1. NaMoSi2 (P21/m): ML-DFT-r2SCAN formation energy -0.15 eV/atom
2. amorphous Sr80Li20 oxide: ML-r²SCAN+rVV10 (remark: a learned potential made the glass) Young's modulus 51.8 GPa